cubic cobalt monosulfide in F-43m, no. 216, sulfur vacancy (V_S), in the growth that favours it most; ML-r²SCAN+rVV10 with HSE06 band edges (remark: further charges may be stable); ΔHf (EF = E_VBM + Eg/2) 2.57 eV